Predictions of a model fitted to DFT for real and hypothetical materials (not simulated directly).

Calculations on Hg$_2$Ge$_2$As$_3$P (space group C2, #5) with ML-r²SCAN yield a longitudinal elastic wave velocity (v$_l$) of 3.99 km/s.